Estimates from a network trained on simulations for real and hypothetical materials (not simulated directly).

P4/mmm TiAl(001) on R-3 MgPSe3(0001)
functional: ML-r²SCAN+rVV10 with HSE06 band edges
remark: this method failed a lab check
electron barrier: 1.70 eV

amorphous Si48Sc37Y15 oxynitride with 11% N
functional: an ML model of a learned potential
density: 3.38 g/cm³

CsAl2NbTe4 [Ama2]
functional: ML-HSE06
estimated band gap: 1.25 eV

P63mc BeO(10-10) on P-4m2 InGaAs2(112) [zincblende (110)]
functional: ML-r²SCAN+rVV10 with HSE06 band edges
valence offset (film less substrate): -3.85 eV

Rb4Sn2Hg6TeSe14 [P3m1], temperature: 300
functional: ML-r²SCAN+rVV10
mean lattice thermal conductivity with one isotope of each element at 300 K by the Boltzmann equation in r2SCAN: 0.34 W/(m K)

glassy Te34Se66
functional: ML-r²SCAN with HSE06's shift
remark: a learned potential made the glass; this method failed a lab check
estimated Tauc gap: 0.90 eV

Ni-Au-Zn compound NiAu4Zn3 [P-3m1]
functional: ML-r²SCAN, quasi-harmonic to first order
mean linear thermal expansion at 300 K by r2SCAN: 18.5 10⁻⁶/K

junction between InP0.875As0.125 and Al0.5625In0.4375Sb grown on InAs(001)
functional: ML-HSE06 + SOC
remark: this method failed a lab check
hole barrier from the first layer into the second: -0.75 eV